Calculated results with some random noise added

| compound | space group | system | theory | remark | result |
|---|---|---|---|---|---|
| 4H-SiC | - | vanadium atom occupying a Si lattice site paired with a Ge atom occupying a Si lattice site | approximate HSE | - | acceptor ionization energy (0/−1) 1.56 eV |
| monoclinic HfO<sub>2</sub> | - | interstitial H atom paired with a Ti atom occupying a Hf lattice site | approximate HSE | - | (−2/−3) CTL above the VBM 5.32 eV |
| β-Ga<sub>2</sub>O<sub>3</sub> | C2/m, monoclinic | Be atom occupying a Ga lattice site paired with a Be atom occupying a Ga lattice site | approximate HSE | - | acceptor ionization energy (0/−1) 1.24 eV |
| monoclinic ZrO<sub>2</sub> | - | Ge atom occupying a Zr lattice site | approximate HSE | - | (+1/0) CTL above the VBM 0.81 eV |
| monoclinic ordered Hf<sub>0.5</sub>Zr<sub>0.5</sub>O<sub>2</sub> | Pc, monoclinic | W atom occupying a Hf lattice site paired with a N atom occupying an O lattice site, ordered alloy phase | approximate HSE | a level of N_O–W_Hf may be missing | (+3/+1) CTL above the VBM 1.35 eV |
| α-Al2O3 | R-3c | F on O's site next to a vacancy of O | approximate HSE | F_O–v_O(-2) has rearranged away from the named sites; at or just beyond a band edge in HSE06 | (−2/−3) CTL above the VBM 7.84 eV |
| sinoite (Si<sub>2</sub>N<sub>2</sub>O) | - | N monovacancy paired with an O antisite on the N site | approximate HSE | - | (−1/−2) CTL above the VBM 5.76 eV |
| HfSiO4 | I41/amd | N on O's site next to P on Si's site | approximate HSE | N_O–P_Si(+5) may not be converged | (+5/+2) CTL above the VBM 0.45 eV |